All values below are estimates from a machine-learned model of what the named method would give, not calculations or measurements. Some random noise has been added.

For the neutral complex binding energy for one vanadium atom in place of a host W atom paired with interstitial Zn at nearest-neighbour distance in WSe2 (P63/mmc), the ML-predicted HSE06 value is 1.7 eV.
Checked the ML-predicted HSE06 defect-pair binding energy (all species neutral, positive for attraction) for one C atom in place of a host O atom and a vacant O site in adjacent positions in the Cu2O (Pn-3m) lattice and got about 0.6 eV.
For a system consisting of B at an interstitial site trapped at the O monovacancy in monoclinic ZrO2, the ML-predicted HSE06 binding energy (energy released when two neutral defects form a neutral pair) is 0.8 eV.
Property: defect-pair binding energy; system: a vacant Si site adjacent to one Pt atom in place of a host Si atom in 3C-SiC (remark: all defects neutral); ML-predicted HSE06 value: 1.3 eV.
If ML-predicted HSE06 is used for zinc-blende GaAs containing Cl at an interstitial site and the Al_Ga substitutional defect as nearest neighbours, the resulting neutral complex binding energy is 0.4 eV.
In the ML-predicted HSE06 description of the 1NN complex of a single Sb atom replacing Ga with one Cu atom in an interstitial position in zinc-blende GaP, the defect-pair binding energy (all species neutral, positive for attraction) is 0.5 eV.
When an extra Ru atom between lattice sites and a single Ti interstitial side by side in polar orthorhombic HfO2 is treated with ML-predicted HSE06, the pairing energy (isolated neutral defects minus neutral pair, positive if bound) is about 1.11 eV.
The association energy (energy released on pairing, with all species neutral) obtained with ML-predicted HSE06 for H substituting for As paired with Cr at an interstitial site at nearest-neighbour distance in zinc-blende AlAs is 2.4 eV.
